Estimates for ideal, clean interfaces

## film of Pm-3m K3OI(110) on P-4m2 InGaAs2(100) [zincblende (110)]
ML-r2SCAN+rVV10 results
W_sep: 0.33 J m⁻²

## film of Fm-3m ErSb(100) on Fd-3m LaNi2(110)
ML-r2SCAN+rVV10 results
W_sep: 1.91 J m⁻²

## film of Im-3m Nb(110) on Pnma MoGe2(100)
ML-r2SCAN+rVV10 results
W_sep: 3.91 J m⁻²

## K(110) on a RuB2(210) substrate
ML-r2SCAN+rVV10 results
remark: this method has passed no lab check, and failed one on pairs that react
W_sep: 1.35 J m⁻²

## film of Cmcm SnSe(010) on F-43m ZnS(100)
ML-r2SCAN+rVV10 results
W_sep: 0.48 J m⁻²

## film of Fm-3m LiF(100) on F-43m BeTe(100)
ML-r2SCAN+rVV10 results
W_sep: 0.73 J m⁻²

## film of Pnnm CuSe2(101) on P6_3cm GdInO3(10-10)
ML-r2SCAN+rVV10 results
remark: this method failed a lab check: work of separation
W_sep: 1.14 J m⁻²

## film of Pm-3m BaSnO3(110) on Fm-3m CoO(100)
ML-r2SCAN+rVV10 results
W_sep: 1.23 J m⁻²

## film of P6_3/mmc Ta2GaC(0001) on P6/mmm MgB2(10-11)
ML-r2SCAN+rVV10 results
W_sep: 4.27 J m⁻²

## film of Fm-3m InTe(100) on F-43m BN(110)
ML-r2SCAN+rVV10 results
remark: this method failed a lab check: work of separation
W_sep: 0.29 J m⁻²

## film of Pm-3m BaSnO3(110) on R3c BiFeO3(11-20)
ML-r2SCAN+rVV10 results
W_sep: 2.97 J m⁻²

## film of Cmcm CaTi2O4(001) on Fm-3m NbN(100)
ML-r2SCAN+rVV10 results
W_sep: 1.74 J m⁻²

## Ni(111) on HfN(110) (rock salt structure)
ML-r2SCAN+rVV10 results
remark: this method has passed no lab check, and failed one on pairs that react
W_sep: 3.89 J m⁻²

## Fd-3m HfW2(110) on P6/mmm HfB2(0001)
ML-r2SCAN+rVV10 results
W_sep: 5.97 J m⁻²

## film of I4/mmm MoSi2(101) on P6_3/mmc Mg(10-11)
ML-r2SCAN+rVV10 results
W_sep: 2.19 J m⁻²

## Fm-3m Au(100) on Fm-3m YSe(100)
ML-r2SCAN+rVV10 results
W_sep: 2.34 J m⁻²

## film of Pmmn Ag3Sn(100) on P-6m2 InSe(0001)
ML-r2SCAN+rVV10 results
remark: this method failed a lab check: work of separation
W_sep: 0.4 J m⁻²

## Y(0001) on a TiSi(210) substrate
ML-r2SCAN+rVV10 results
remark: this method has passed no lab check, and failed one on pairs that react
W_sep: 2.55 J m⁻²

## film of I-42d ZnGeP2(101) on Cmcm TlI(010)
ML-r2SCAN+rVV10 results
W_sep: 0.35 J m⁻²

## film of Pnma Ru2Si(010) on Fm-3m ScS(100)
ML-r2SCAN+rVV10 results
W_sep: 2.46 J m⁻²

## film of P6_3/mmc SrIn2P2(0001) on P-42_1m BaSe3(101)
ML-r2SCAN+rVV10 results
W_sep: 1.03 J m⁻²

## film of P6/mmm LaCu2(10-10) on Pnma BaH2(100)
ML-r2SCAN+rVV10 results
remark: this method failed a lab check: work of separation
W_sep: 1.4 J m⁻²

## film of P-6m2 WC(11-20) on R-3c CaCO3(21-34)
ML-r2SCAN+rVV10 results
remark: this method failed a lab check: work of separation
W_sep: 0.99 J m⁻²

## film of I4/mcm Zr2Ni(211) on R32 Ni3S2(10-11)
ML-r2SCAN+rVV10 results
W_sep: 3.62 J m⁻²